## Si0.595Al0.405O1.33N0.312 glass
ML-DFT (r2SCAN) results
remark: a learned potential made the glass
estimated E_gap (incl. tail states): 3.80 eV

## TaMgO4 [P-1], T = 300 K
ML-r2SCAN+rVV10 results
κ_L (isotopically pure): 7.1 W/mK

## amorphous La0.8P0.2O1.7 on monolayer WS2
ML-r2SCAN with hybrid band edges results
remark: a learned potential made the glass; this method failed a lab check
conduction band offset (CBO, barrier for electrons): 3.54 eV

## SrSi/AlGaN2 (0001) Schottky junction
ML-r2SCAN with HSE06 band edges results
remark: this method failed a lab check
electron injection barrier: 0.57 eV

## BiSc2Se [R-3m], V_Se migration, path: the easiest
ML-r2SCAN+rVV10 on a learned potential's paths results
migration energy: 2.22 eV

## Ga2Se3 (010) (Cc)/GeTe (11-20) (R3m) interface, lattice match 2
ML-r2SCAN+rVV10 with HSE06 band edges results
valence-band edge of Ga2Se3 above that of GeTe: -0.95 eV

## Al3BiCa3AsO12 [Amm2], neutral missing O atom, O-rich limit
ML-DFT (r2SCAN) results
E_form: 0.19 eV

## GaAs0.0625Sb0.9375/In0.75Al0.25As grown on InP(001)
ML-HSE06+SOC results
remark: this method failed a lab check
conduction-band edge of In0.75Al0.25As above that of GaAs0.0625Sb0.9375: -0.66 eV

## RbSe2 [I-42d]
ML-r2SCAN+rVV10 results
ΔE_f: -0.75 eV atom⁻¹

## MoMgPbCaO6 [P1]
ML-r2SCAN+rVV10 results
estimated energy gap: 2.11 eV

## NiSi2 (111)/monolayer PdSe2 contact
ML-r2SCAN+rVV10 results
work of separation without relaxation: 1.84 J/m^2

## amorphous Mo47Si53 at 2.686 g/cm³
ML-r2SCAN+rVV10 results
remark: a learned potential made the glass
Young's modulus: 219 GPa

## Mg3Li2NaBa3Si3N9 [C2/m]
ML-r2SCAN+rVV10 results
modulus of elasticity in shear: 63 GPa

## HfTe2/monolayer InSe contact
ML-r2SCAN+rVV10 results
work of separation without relaxation: 0.26 J/m^2

## Mn3CuPo4 [Pccm], neutral Po vacancy, Po-rich
ML-DFT (r2SCAN) results
E_form: 2.02 eV

## TiBe2B2PtO9 [Cm]
ML-hybrid DFT (HSE06) results
estimated energy gap: 3.12 eV

## BeZn3Se4 [R3m]
ML-r2SCAN+rVV10 results
modulus of elasticity in shear: 33.6 GPa

## InAs0.3125P0.6875/Hg0.6875Mg0.3125S grown on InAs0.3125P0.6875(001)
ML-HSE06+SOC results
remark: this method failed a lab check
valence-band edge of InAs0.3125P0.6875 above that of Hg0.6875Mg0.3125S: 0.60 eV

## 67SiO2–21TiO2–12CaO glass (mol%)
ML-r2SCAN+rVV10 results
remark: a learned potential made the glass
density (d): 2.61 g/cm^3

## Pt2Y [Immm], Pt_Y–Y_Pt double antisite, charge: 0
ML-DFT (r2SCAN) results
formation energy of a close antisite pair: 3.61 eV

## Ac3GaO6 [Ia-3], O migration by the vacancy mechanism, charge: -2, path: the easiest
ML-r2SCAN on a learned potential's paths results
migration energy: 0.67 eV

## Ca8SiGe3 [Cmcm], (001) surface plane
ML-DFT (r2SCAN) results
IP: 2.81 eV

## Na4ScTaO6 [C2]
ML-DFT (r2SCAN) results
m_e*: 1.91 m_0

## Ni2Ga3/InGaAs2 (110) Schottky junction
ML-DFT (r2SCAN) results
interface energy: 1.04 J/m^2

## VB2 (10-12) (P6/mmm) on a Li2Te (111) (Fm-3m) substrate
ML-r2SCAN+rVV10 with HSE06 band edges results
remark: this method failed a lab check
electron injection barrier: 0.93 eV

## IrGa on CdZnTe2(001)
ML-DFT (r2SCAN) results
interface energy: 0.78 J/m^2

## YbNa2Cl4 [I4/mmm]
ML-r2SCAN and r2SCAN+rVV10 results
ε(0): 8.7

## Au10Mg [C2/m], neutral missing Au atom, Au-rich limit
ML-DFT (r2SCAN) results
E_form: 0.37 eV

## BiAl0.75Sc0.25O3/PbZr0.25Ge0.75O3 grown on LaAlO3(001)
an ML model of a dielectric-dependent hybrid+SOC results
remark: this method failed a lab check
conduction-band edge of PbZr0.25Ge0.75O3 above that of BiAl0.75Sc0.25O3: -0.05 eV

## BaZr0.25Ti0.75O3/Ba0.5Ca0.5ZrO3 grown on PbTiO3(001)
an ML model of a dielectric-dependent hybrid+SOC results
remark: this method failed a lab check
valence-band edge of BaZr0.25Ti0.75O3 above that of Ba0.5Ca0.5ZrO3: 0.46 eV

## SrLi3SiO3N [P-1], neutral missing Sr atom, Sr-rich limit
ML-r2SCAN+U results
E_form: 6.94 eV

## InZn4BO7 [P63/mmc]
ML-DFT (r2SCAN) results
high-frequency dielectric constant: 3.80